# Values estimated by a neural network

Fm-3m CeO2(111) with an I4/mmm Bi2O2Se(112) overlayer by ML-r2SCAN+rVV10 (remark: this method failed a lab check) → W_sep 0.66 J m-2
I41/amd YVO4(100) with a Pa-3 SrN2O6(110) overlayer by ML-r2SCAN+rVV10 (remark: this method failed a lab check) → W_sep 0.75 J m-2
I4/mmm Pa(101) on R-3m Ba2PCl(10-14) by ML-r2SCAN+rVV10 (remark: this method failed a lab check) → W_sep 1.13 J m-2
P63/mmc Ti3Al(0001) with a C2/m As2Te3(100) overlayer by ML-r2SCAN+rVV10 (remark: this method failed a lab check) → W_sep 2.45 J m-2
Pm-3m BaSnO3(110) with a Pm-3m TbZn(111) overlayer by ML-r2SCAN+rVV10 (remark: this method failed a lab check) → W_sep 3.47 J m-2
P63/mmc BN(0001) with a P63/mmc SrCuAs(0001) overlayer by ML-r2SCAN+rVV10 (remark: this method failed a lab check) → W_sep 0.32 J m-2
Pnma CaTiO3(100) with a P2/c InNbO4(010) overlayer by ML-r2SCAN+rVV10 (remark: this method failed a lab check) → W_sep 1.43 J m-2
P-3m1 Sm2O2S(0001) with a Fm-3m TaC(100) overlayer, coincidence cell 2 by ML-r2SCAN+rVV10 (remark: this method failed a lab check) → W_sep 1.29 J m-2
P6/mmm AlB2(10-11) on I4/mmm Ba2ZrS4(001) by ML-r2SCAN+rVV10 (remark: this method failed a lab check) → W_sep 0.88 J m-2
P63/mmc InSe(0001) with a P6/mmm VB2(10-11) overlayer by ML-r2SCAN+rVV10 (remark: this method failed a lab check) → W_sep 0.43 J m-2
I41/amd YVO4(100) with a Fm-3m Pd(100) overlayer by ML-r2SCAN+rVV10 (remark: this method failed a lab check) → W_sep 0.99 J m-2
Pnma PdSi(101) with a P63/mmc Re(10-11) overlayer by ML-r2SCAN+rVV10 (remark: this method failed a lab check) → W_sep 4.34 J m-2
I4mm BaSrTi2O6(100) [perovskite (110)] with a Fm-3m PtIn2(110) overlayer by ML-r2SCAN+rVV10 (remark: this method failed a lab check) → W_sep 0.88 J m-2
F-43m AlP(111)A on P21/m ZrS3(001) by ML-r2SCAN+rVV10 (remark: this method failed a lab check) → W_sep 0.63 J m-2
P42/mnm ZnF2(100) on P-3m1 HfTe2(0001) by ML-r2SCAN+rVV10 (remark: this method failed a lab check) → W_sep 0.24 J m-2
Pm-3m YMg(100) with a Fm-3m Ca(111) overlayer by ML-r2SCAN+rVV10 (remark: this method failed a lab check) → W_sep 1.33 J m-2